A fitted model's guesses for materials that may not exist.

compound & functional & remark & result \\
\hline
β-Al0.5In0.25Ga1.25O3/β-Al1.5In0.25Ga0.25O3 heterostructure on β-In0.5Ga1.5O3(001) & an ML model of a dielectric-dependent hybrid with spin–orbit coupling & this method failed a lab check & Ev(β-Al0.5In0.25Ga1.25O3) - Ev(β-Al1.5In0.25Ga0.25O3) 0.38 eV \\
β-Al0.5In0.25Ga1.25O3/β-(AlxGa1−x)2O3 (x = 0.25) heterostructure on β-Lu2O3(010) & an ML model of a dielectric-dependent hybrid with spin–orbit coupling & this method failed a lab check & Ev(β-Al0.5In0.25Ga1.25O3) - Ev(β-Al0.5Ga1.5O3) 0.01 eV \\
LaScxIn1−xO3 (x = 0.75)/strontium stannate heterostructure on AgNbO3(001) & an ML model of a dielectric-dependent hybrid with spin–orbit coupling & this method failed a lab check & Ev(LaSc0.75In0.25O3) - Ev(SrSnO3) 0.83 eV \\
KNbO3/K0.5Na0.5SbO3 on BaSn0.75Ge0.25O3(001) & an ML model of a dielectric-dependent hybrid with spin–orbit coupling & this method failed a lab check & Ev(KNbO3) - Ev(K0.5Na0.5SbO3) 0.45 eV \\
BaHfxSn1−xO3 (x = 0.75)/LaxBi1−xInO3 (x = 0.5) heterostructure on Ba0.5Sr0.5HfO3(001) & an ML model of a dielectric-dependent hybrid with spin–orbit coupling & this method failed a lab check & Ev(BaHf0.75Sn0.25O3) - Ev(La0.5Bi0.5InO3) -1.09 eV \\
KxAg1−xNbO3 (x = 0.5)/potassium tantalate heterostructure on PbHf0.75Ti0.25O3(001) & an ML model of a dielectric-dependent hybrid with spin–orbit coupling & this method failed a lab check & Ev(K0.5Ag0.5NbO3) - Ev(KTaO3) 0.37 eV \\
LaxY1−xScO3 (x = 0.5)/SrHfxTi1−xO3 (x = 0.75) heterostructure on PbHfO3(001) & an ML model of a dielectric-dependent hybrid with spin–orbit coupling & this method failed a lab check & Ev(La0.5Y0.5ScO3) - Ev(SrHf0.75Ti0.25O3) 0.21 eV \\
strontium hafnate/potassium tantalate heterostructure on LaGaO3(001) & an ML model of a dielectric-dependent hybrid with spin–orbit coupling & this method failed a lab check & Ev(SrHfO3) - Ev(KTaO3) -0.03 eV \\